Crystal  Symmetry  System  Functional  Remark  Result
Na3BS3  P21/m  (001) surface  ML-r2SCAN+rVV10  -  ionisation energy 4.49 eV
CaNbF6  P-1  -  ML-r²SCAN  -  bulk modulus K 11.6 GPa
H30C37N2O5  P21  -  ML-r²SCAN  -  lattice contribution to the thermal conductivity at 300 K (directional average, single isotope per element, r2SCAN + BTE) 1.29 W m-1 K-1
Cu2NiAsO6  C2/c  -  ML-r2SCAN+U  -  bulk modulus K 163 GPa
Au (111) covered by Cs2PtC2 (10-10), fit 4  -  -  ML-r2SCAN+rVV10  this method failed a lab check  interfacial work of separation 0.67 J m⁻²
Ce2In8Ga3Ni4Ru2  C2/m  -  ML-r²SCAN  -  ωp 2.53 eV
Li2In6AgP3S6  I-4  S vacancy  ML-r2SCAN+rVV10 with HSE06 band edges  further charges may be stable  charge-state transition level (−1/0) referenced to the VBM 1.71 eV
amorphous (SiO2)0.613(Al2O3)0.156(MgO)0.231  -  -  an ML model of a learned potential  -  mass density 2.48 g/cm³
Zr3Hf/amorphous Al2O3  -  -  ML-r²SCAN  a learned potential made the glass; this method failed a lab check  effective workfunction Φ_eff 3.69 eV
Cs4Mg3Be5I20  I-42d  -  ML-r2SCAN+rVV10  -  estimated energy band gap 4.04 eV
Li3GdBe3B4O12  P-1  -  ML-r2SCAN and r2SCAN+rVV10  -  electronic contribution to the dielectric constant 2.83
amorphous Si53Ta24Al23 oxide  -  -  ML-r²SCAN  a learned potential made the glass  static relative permittivity 6.33